Estimated by a model fitted to DFT

## bixbyite scandium sesquioxide [Ia-3], migration of the C interstitial, neutral
ML-estimated r2SCAN results
migration barrier: 2.13 eV

## rutile titanium(IV) oxide [P4_2/mnm], migration of the Bi interstitial, +3 charge state
ML-predicted r2SCAN results
migration barrier: 1.64 eV

## orthorhombic disilicon dinitride oxide [Cmc2_1], V_N-mediated Cl_N diffusion, +3 charge state
ML-predicted r2SCAN results
migration barrier: 4.37 eV

## zinc-blende gallium monoarsenide [F-43m], V_As-mediated O_As diffusion, -2 charge state
estimated r2SCAN results
migration barrier: 2.75 eV

## fcc metallic silver [Fm-3m], V_Ag-mediated Nb_Ag diffusion
surrogate r2SCAN results
migration barrier: 0.65 eV

## rock-salt titanium(IV) carbide [Fm-3m], V_C-mediated Cu_C diffusion
estimated r2SCAN results
migration barrier: 4.56 eV

## zinc-blende gallium(III) antimonide [F-43m], migration of the vanadium interstitial, +2 charge state
ML-r2SCAN results
migration barrier: 1.22 eV

## corundum aluminum(III) oxide [R-3c], migration of the W interstitial, +1 charge state
estimated r2SCAN results
migration barrier: 2.85 eV

## diamond-cubic carbon [Fd-3m], migration of the Pd interstitial, +2 charge state
ML-predicted r2SCAN results
migration barrier: 2.71 eV

## wurtzite beryllium monoxide [P6_3mc], migration of the As interstitial, +1 charge state
estimated r2SCAN results
migration barrier: 1.47 eV

## 4H-carborundum [P6_3mc], migration of the P interstitial, +1 charge state
ML-r2SCAN results
migration barrier: 1.47 eV

## ordered zinc-blende SiGe [F-43m], migration of the Co interstitial, neutral
estimated r2SCAN results
migration barrier: 0.42 eV

## ZnSe [F-43m], Cr migration by the interstitial mechanism, zinc-blende, charge +1
surrogate r2SCAN results
migration barrier: 0.5 eV

## Y2O3 [Ia-3], F migration by the interstitial mechanism, bixbyite, charge +1
ML-predicted HSE06 results
migration barrier: 2.54 eV

## CdTe [F-43m], Co migration by the interstitial mechanism, zinc-blende, charge 0
ML-estimated r2SCAN results
migration barrier: 0.34 eV

## rhombohedral lithium metatantalate [R3c], migration of the Au interstitial, +2 charge state
ML-r2SCAN results
migration barrier: 1.43 eV

## rock-salt ZrN [Fm3̄m], diffusion of nitrogen-site silver via nitrogen vacancies
ML-predicted r2SCAN results
migration barrier: 4.04 eV

## rutile tin(IV) oxide [P4_2/mnm], migration of the Mn interstitial, +1 charge state
ML-predicted r2SCAN results
migration barrier: 0.47 eV

## zinc-blende aluminium arsenide [F-43m], migration of the Ta interstitial, +3 charge state
surrogate HSE06 results
migration barrier: 1.8 eV

## zinc-blende gallium monophosphide [F-43m], migration of the Pt interstitial, neutral
ML-r2SCAN results
migration barrier: 0.65 eV

## α-quartz silicon(IV) oxide [P3_221], migration of the Sb interstitial, neutral
ML-predicted r2SCAN results
migration barrier: 0.65 eV

## ordered crystalline indium gallium zinc oxide [P2/m], migration of the Pt interstitial, neutral
surrogate HSE06 results
migration barrier: 1.31 eV

## zinc-blende indium monophosphide [F-43m], migration of the Ni interstitial, neutral
ML-r2SCAN results
migration barrier: 0.74 eV

## BAs [F-43m], C migration by the interstitial mechanism, zinc-blende, charge +2
surrogate r2SCAN results
migration barrier: 1.17 eV

## bulk 2H-tungsten(IV) sulfide [P6_3/mmc], migration of the Ge interstitial, neutral
ML-estimated HSE06 results
migration barrier: 0.95 eV

## zinc-blende ZnS [F-43m], migration of the Ti interstitial, +2 charge state
ML-HSE06 results
migration barrier: 1.17 eV

## MgO [Fm-3m], Co migration by the interstitial mechanism, rock-salt, charge +3
ML-predicted HSE06 results
migration barrier: 0.92 eV

## monoclinic hafnium(IV) oxide [P2_1/c], migration of the Cr interstitial, +2 charge state
ML-estimated r2SCAN results
migration barrier: 3 eV

## tetragonal zirconium(IV) oxide [P4_2/nmc], migration of the Sn interstitial, +4 charge state
ML-predicted HSE06 results
migration barrier: 2.59 eV

## diamond-cubic germanium [Fd-3m], migration of the Ru interstitial, +1 charge state
surrogate r2SCAN results
migration barrier: 0.58 eV

## bulk 2H-moly disulfide [P6_3/mmc], migration of the vanadium interstitial, +3 charge state
ML-predicted r2SCAN results
migration barrier: 1.29 eV

## bixbyite diindium trioxide [Ia-3], migration of the Re interstitial, +5 charge state
ML-r2SCAN results
migration barrier: 1.75 eV